compound, space group, method, shear wave velocity [km s⁻¹]
Ca3Sm2C4O14, P21, ML-r²SCAN, 3.12
La5Mg4Zn, P4/mmm, ML-r²SCAN, 2.10
HgGeF6, P-1, ML-r²SCAN+rVV10, 1.54
Zr2NiAl8, P4/mmm, ML-r²SCAN, 4.24
Ca2CoHfO6, P21/c, ML-r²SCAN+U, 3.97
ZnCdSiSnAs2P2, Cc, ML-r²SCAN, 2.83
C5H5NO3S, P21/c, ML-r²SCAN+rVV10, 1.95
Gd2FeN2, I4/mmm, ML-r²SCAN, 3.09